Task: estimate the ML-DFT (r2SCAN) result for Sm2HfSe5 (Pnma) (at 300 K).
Answer: CV/V 1.67 MJ/(m³ K)

Task: estimate the ML-r²SCAN+U result for Ni2Pt2S7 (Fd-3m, no. 227).
Answer: Debye temperature from the first moment of the phonon density of states 474 K

Q: What does ML-hybrid DFT (HSE06) give for B26H24N2O4 (P-1)?
A: The estimated band gap including spin-orbit coupling is 5.29 eV.

Task: estimate the ML-r²SCAN + spin-orbit coupling result for Th3TaSb3Se3O11 (Cmc21, no. 36).
Answer: SOC-corrected r2SCAN band gap 0.37 eV